{"formula": "glassy tellurium aluminum oxynitride (Al/(Te+Al) = 0.36, N/(N+O) = 0.4)", "xc": "an ML model of a learned potential", "specific mass [g/cm^3]": 4.37}
{"formula": "amorphous Si60Gd40 oxide", "xc": "an ML model of a learned potential", "specific mass [g/cm^3]": 3.79}
{"formula": "glassy Sb0.84Te0.16", "xc": "an ML model of a learned potential", "specific mass [g/cm^3]": 5.98}
{"formula": "glassy La0.48Al0.37Si0.15O1.575", "xc": "an ML model of a learned potential", "specific mass [g/cm^3]": 4.68}
{"formula": "glassy As0.16Te0.07Se0.77", "xc": "an ML model of a learned potential", "specific mass [g/cm^3]": 4.30}
{"formula": "glassy Ti0.51Al0.37Si0.12O1.815", "xc": "an ML model of a learned potential", "specific mass [g/cm^3]": 3.56}
{"formula": "glassy Si0.41Sc0.34Ta0.25O1.955", "xc": "an ML model of a learned potential", "specific mass [g/cm^3]": 4.17}
{"formula": "glassy Ga0.09Ge0.11As0.13Te0.06Se0.61", "xc": "an ML model of a learned potential", "specific mass [g/cm^3]": 4.34}
{"formula": "amorphous Si11Ge5S84", "xc": "an ML model of a learned potential", "specific mass [g/cm^3]": 1.90}
{"formula": "glassy Ge0.15Sb0.09Te0.07S0.69", "xc": "an ML model of a learned potential", "specific mass [g/cm^3]": 3.02}
{"formula": "amorphous Si77Ta15Y8 oxynitride with 40% N", "xc": "an ML model of a learned potential", "specific mass [g/cm^3]": 3.81}
{"formula": "glassy Si0.78Y0.13Ti0.06Sc0.03O1.92", "xc": "an ML model of a learned potential", "specific mass [g/cm^3]": 2.59}